Machine-learning estimates, not calculations

L12 NbIr3(100)/spinel MgSc2S4(100) interface / ML-predicted r2SCAN+rVV10 (remark: this method failed a lab check: work of separation) / work of separation per unit area 2.3 J/m^2
tetragonal ZrO2(101)/trigonal Li2CeP2(0001) interface / ML-predicted r2SCAN+rVV10 / work of separation per unit area 0.7 J/m^2
L12 ScRh3(100)/defect chalcopyrite ZnAl2Te4(100) interface / ML-predicted r2SCAN+rVV10 (remark: this method failed a lab check: work of separation) / work of separation per unit area 2.5 J/m^2
cubic RuAl(110)/hexagonal Ti(10-10) interface / ML-predicted r2SCAN+rVV10 / work of separation per unit area 4.8 J/m^2
hexagonal Hf(0001)/rhombohedral RbTbS2(10-14) interface / ML-predicted r2SCAN+rVV10 (remark: this method failed a lab check: work of separation) / work of separation per unit area 1.6 J/m^2
P4/mmm FeNi(101) on Pnma PdSi(101) / ML-predicted r2SCAN+rVV10 / work of separation per unit area 3.3 J/m^2
tetragonal Ta4N5(001)/monoclinic Nb2Se3(10-1) interface / ML-predicted r2SCAN+rVV10 / work of separation per unit area 1.1 J/m^2
cubic LuPd(100)/cubic LaSe(100) interface / ML-predicted r2SCAN+rVV10 / work of separation per unit area 1.5 J/m^2
P63/mmc CaIn2P2(0001) on P4mm BaTiO3(110) / ML-predicted r2SCAN+rVV10 / work of separation per unit area 1.2 J/m^2
fcc Co(111)/orthorhombic NbB(001) interface / ML-predicted r2SCAN+rVV10 / work of separation per unit area 4.3 J/m^2
hexagonal LaCu2(0001)/tetragonal Tb2O2Te(101) interface / ML-predicted r2SCAN+rVV10 (remark: this method failed a lab check: work of separation) / work of separation per unit area 1.6 J/m^2
β-W(111)/fcc Co(110) interface / ML-predicted r2SCAN+rVV10 / work of separation per unit area 5.5 J/m^2
orthorhombic Pd7Se4(110)/rhombohedral Ti5Al2C3(0001) interface / ML-predicted r2SCAN+rVV10 / work of separation per unit area 4.4 J/m^2
tetragonal AgLaOS(102)/defect chalcopyrite ZnAl2Te4(100) interface / ML-predicted r2SCAN+rVV10 / work of separation per unit area 0.4 J/m^2
I4/mcm Hf2Ge(112) on Im-3m Li(110) / ML-predicted r2SCAN+rVV10 / work of separation per unit area 2 J/m^2
tetragonal NbP(001)/scheelite-type SrZnF4(001) interface / ML-predicted r2SCAN+rVV10 (remark: this method failed a lab check: work of separation) / work of separation per unit area 1.4 J/m^2